Machine-learning estimates, not calculations

{"formula": "ZnTe", "sg": "F-43m", "case": "Ga on interstitial sites, q = -1, zinc-blende", "xc": "ML-r2SCAN", "hopping barrier for long-range diffusion [eV]": 0.93}